| crystal | space group | case | functional | remark | result |
|---|---|---|---|---|---|
| orthorhombic YAlO3(100)/tetragonal BaSe3(100) heterojunction | - | - | ML-r²SCAN+rVV10 with HSE06 band edges | - | valence offset (film less substrate) -2.48 eV |
| orthorhombic AuSn4(010) on a trigonal Ge2Sb2Te5(0001) substrate | - | - | ML-r²SCAN+rVV10 | this method failed a lab check | work of separation 0.44 J/m² |
| ordered Cd0.5Zn0.5Te | P3m1, no. 156 | Mg_Zn defect | ML-r²SCAN+rVV10 with HSE06 band edges | further charges may be stable | transition level above valence band (0/-1) 2.05 eV |
| Dy2CuGe4O12 | P-1, no. 2 | migration of the Cu vacancy, ion charge: 2, path: the easiest | ML-HSE06 on a learned potential's paths | - | migration barrier 1.83 eV |
| Tl(10-10)/monolayer BiOBr contact | - | - | ML-r²SCAN+rVV10 with HSE06 band edges | this method failed a lab check | electron barrier -0.48 eV |
| tetragonal FeNi(001)/trigonal Sm2O2S(01-11) Schottky contact | - | - | ML-r²SCAN+rVV10 with HSE06 band edges | this method failed a lab check; 4f levels left out | electron barrier 1.02 eV |
| amorphous Pb29Ba25Te46 | - | - | ML-r²SCAN+rVV10 | a learned potential made the glass | formation energy -0.86 eV/atom |
| In0.125Ga0.875As0.0625Sb0.9375/Cd0.5Mg0.5Se0.625Te0.375 on InAs(001) | - | - | ML-HSE06 with spin–orbit coupling | this method failed a lab check | electron barrier from the first layer into the second 0.10 eV |
| amorphous Zr0.83Ti0.17O2 | - | - | ML-r²SCAN+rVV10 | a learned potential made the glass | Young's modulus 139 GPa |
| Cd3SeS2 | Fdd2 | interstitial H | ML-HSE06 | further charges may be stable | transition level above valence band (+1/0) 1.87 eV |
| MnPdGa | I4mm, no. 107 | - | ML-r²SCAN | - | plasma frequency 6.38 eV |
| CaCoO(AsO4) | C2/c | - | ML-r²SCAN | - | formation energy -1.91 eV per atom |